ZnTe0.3125Se0.6875/Hg0.125Zn0.6875Cd0.0625Mg0.125S0.9375Se0.0625 on a (110) ZnSe substrate / ML-HSE06 + SOC (remark: this method failed a lab check) / conduction band offset (Hg0.125Zn0.6875Cd0.0625Mg0.125S0.9375Se0.0625 relative to ZnSe0.6875Te0.3125) -0.47 eV
Cd0.75Zn0.25Se/In0.1875Al0.25Ga0.5625As0.4375P0.5625 on a (001) GaSb substrate / ML-HSE06 + SOC (remark: this method failed a lab check) / conduction band offset (In0.1875Al0.25Ga0.5625As0.4375P0.5625 relative to Zn0.25Cd0.75Se) 0.31 eV
ZnTe0.3125Se0.6875/AlP on a (001) GaAs substrate / ML-HSE06 + SOC (remark: this method failed a lab check) / conduction band offset (AlP relative to ZnSe0.6875Te0.3125) -0.42 eV
GaSb0.25P0.75/Al0.6875In0.3125As on a (001) GaAs substrate / ML-HSE06 + SOC (remark: this method failed a lab check) / conduction band offset (In0.3125Al0.6875As relative to GaP0.75Sb0.25) -0.04 eV
Ga0.6875In0.3125As/In0.6875Al0.25Ga0.0625As on a (001) InP substrate / ML-HSE06 + SOC (remark: this method failed a lab check) / conduction band offset (In0.6875Al0.25Ga0.0625As relative to In0.3125Ga0.6875As) 0.15 eV
Al0.625In0.375As/Zn0.5Mg0.5Se0.5Te0.5 on a (001) InP substrate / ML-HSE06 + SOC (remark: this method failed a lab check) / conduction band offset (Zn0.5Mg0.5Se0.5Te0.5 relative to In0.375Al0.625As) 0.31 eV
Al0.625In0.375As/In0.3125Al0.1875Ga0.5As on a (001) GaSb substrate / ML-HSE06 + SOC (remark: this method failed a lab check) / conduction band offset (In0.3125Al0.1875Ga0.5As relative to In0.375Al0.625As) -0.44 eV
In0.1875Ga0.8125As/Al0.5625Ga0.4375As0.4375Sb0.5625 on InP(001) / ML-HSE06 + SOC (remark: this method failed a lab check) / conduction band offset (Al0.5625Ga0.4375As0.4375Sb0.5625 relative to In0.1875Ga0.8125As) 0.94 eV